Machine-learning estimates, not calculations

Compound	Symmetry	System	Method	Remark	Result
hexagonal La2O3	-	Na_i–Al_La	surrogate HSE06	shallow levels aren't counted	E(−/0) - E_VBM 5.05 eV
HfZrO4	Pc	Mn on Zr's site next to Si on O's site, an ordered alloy	ML-predicted HSE06	shallow levels aren't counted	E(2−/−) - E_VBM 3.65 eV
Si2N2O	Cmc21	Sb_Si–Mg_Si	ML-estimated HSE06	shallow levels aren't counted	E(0/+) - E_VBM 0.84 eV
beta-Ga2O3	-	Se_O–Mo_Ga	ML-HSE06	shallow levels aren't counted	E(0/+) - E_VBM 3.08 eV
monoclinic HfO2	P21/c	Re_Hf–Ba_Hf	ML-HSE06	shallow levels aren't counted	E(0/+) - E_VBM 2.4 eV
zincite (ZnO)	-	V_Zn–Mn_Zn	ML-predicted HSE06	shallow levels aren't counted	E(2−/−) - E_VBM 1.94 eV
theta-Al2O3	-	Li_i–Re_Al	ML-HSE06	shallow levels aren't counted	E(0/+) - E_VBM 4.69 eV
hexagonal BN	-	Cu_i–Mg_B	ML-predicted HSE06	shallow levels aren't counted	E(0/+) - E_VBM 1.87 eV
zincblende InP	F-43m	Li_i–In_i	surrogate HSE06	shallow levels aren't counted	E(0/2+) - E_VBM 1.3 eV
molybdenite (MoS2)	P63/mmc	Mn_i–K_i	ML-predicted HSE06	shallow levels aren't counted	E(+/2+) - E_VBM 0.94 eV
beta-Si3N4	-	V_N–Ga_N	ML-predicted HSE06	shallow levels aren't counted	E(−/0) - E_VBM 2.84 eV
4H-SiC	P63mc	Te on Si's site next to interstitial Cl	ML-HSE06	shallow levels aren't counted	E(+/3+) - E_VBM 1.23 eV